Estimated by a model fitted to DFT

formula & space group & case & theory & energy barrier for diffusion (excluding formation) [eV] \\
\hline
GeO2 & P42/mnm & Sb migration by the interstitial mechanism, rutile, charge +5 & ML-estimated r2SCAN & 2.1 \\